Output of a DFT surrogate for known or invented materials.

When amorphous La74Si11Hf9Zr6 oxide is calculated with ML-r2SCAN meta-GGA (remark: a learned potential made the glass), the static relative permittivity is 23.
When Rb2Zn5As4 (Cmcm, #63) is calculated with ML-r2SCAN+rVV10, the electron effective mass m* is 0.15 m₀.
We ran ML-r2SCAN+rVV10 with HSE06 band edges on YNiSb (100) (F-43m)/InP (110) (F-43m) and found that its VBO (YNiSb − InP) is 1.1 eV.
When β-Ga2O3/β-Al0.25In0.5Ga1.25O3 on β-Al0.5Ga1.5O3(001) is calculated with an ML model of a dielectric-dependent hybrid+SOC (remark: this method failed a lab check), the VBO (β-Ga2O3 − β-Al0.25In0.5Ga1.25O3) is -0.2 eV.